At the ML-r²SCAN+rVV10 level, amorphous Al49As31Sr20 oxide (remark: a learned potential made the glass) shows an E of 78 GPa.

According to ML-DFT (r2SCAN), Sr3Al2Ge2 (Immm, #71) has a predicted VBM–CBM gap of 0.00 eV.

According to ML-hybrid DFT (HSE06), K2LuIO6 (Fm-3m, #225) has a predicted VBM–CBM gap of 3.97 eV.

According to ML-r²SCAN+U, the Zr3Cu12H2S2O25(3 1 0) surface (C2/m, #12) has an ionisation energy of 6.18 eV.

At the ML-r²SCAN+rVV10 level, LiZnGaSi3S3 (Pmc21) shows a predicted VBM–CBM gap of 0.75 eV.

At the ML-DFT (r2SCAN) level, the Bi2PS(10-14) surface (R-3m, #166) shows a work function of 4.06 eV.

According to ML-r²SCAN+rVV10 with HSE06 band edges, the tetragonal InGaAs2(001) [zincblende (100)]/orthorhombic Sr2Ta2O7(010) interface has a ΔE_v (film relative to the substrate) of 3.86 eV.

According to ML-hybrid DFT (HSE06), a native N interstitial (N_i) in Ba2Si5N8 (Pmn21, #31) (remark: further charges may be stable) has a (−/0) level relative to the valence band maximum of 2.24 eV.